{"compound": "La5SiP2AuO19", "space_group": "C222", "method": "ML-DFT (r2SCAN)", "formation energy with SOC [eV atom⁻¹]": -2.86}
{"compound": "NiZnCoF6", "space_group": "P-31c", "method": "ML-r²SCAN+U", "maximum ωLO(Γ) [cm-1]": 512}
{"compound": "KNaPtO3", "space_group": "P2/m", "method": "ML-hybrid DFT (HSE06)", "predicted direct band gap with SOC [eV]": 3.15}
{"compound": "Sc8Nb2As3O", "space_group": "Ama2", "method": "ML-DFT (r2SCAN)", "maximum plasma frequency [eV]": 1.88}
{"compound": "Sn/Si0.90625Ge0.09375 on Si(001)", "method": "ML-HSE06 + SOC", "predicted energy gap of the first layer [eV]": 0.212}
{"compound": "AgCrO4", "space_group": "Cmcm", "method": "ML-r²SCAN+U", "maximum ωLO(Γ) [cm-1]": 976}
{"compound": "La3MgIr8", "space_group": "R3m", "method": "ML-DFT (r2SCAN)", "lowest bulk plasmon energy [eV]": 13.3}
{"compound": "C10H2F4", "space_group": "P21/c", "method": "ML-r²SCAN+rVV10 shifted to the HSE06 gap", "direct optical absorption onset E_onset at 1 μm⁻¹ [eV]": 3.96}
{"compound": "Cu31Zn6Ga14", "space_group": "R3m", "method": "ML-DFT (r2SCAN)", "interband contribution to ε2 at 1.5 eV": 20.7}
{"compound": "beta-antimony tribromide", "method": "ML-r²SCAN+rVV10", "vibrational free energy at 298 K [meV atom⁻¹]": -75}
{"compound": "ScAgPd4Ga2", "space_group": "P3m1", "method": "ML-DFT (r2SCAN)", "reflectivity at 633 nm [%]": 48.5}
{"compound": "YAcSb2Te2", "space_group": "P4mm", "method": "ML-DFT (r2SCAN)", "volume per atom [Å³ per atom]": 31.2}
{"compound": "ordered C9I6BrTe2", "space_group": "P21/c", "method": "ML-r²SCAN+rVV10 shifted to the HSE06 gap", "η_max of an ideal 0.5 μm thick solar cell (direct transitions only) [%]": 22.1}
{"compound": "ordered Cu2Sn0.25Ge0.75S3", "space_group": "Pc", "method": "ML-DFT (r2SCAN)", "universal elastic anisotropy index": 0.45}
{"compound": "Rb2ZrAs2S6", "space_group": "P-3", "method": "ML-r²SCAN + SOC", "spin splitting of the conduction band [meV]": 0.0}
{"compound": "BaHgCaBr6", "space_group": "P312", "method": "ML-r²SCAN shifted to the HSE06 gap", "predicted absorption edge offset above Eg [eV]": 0.165}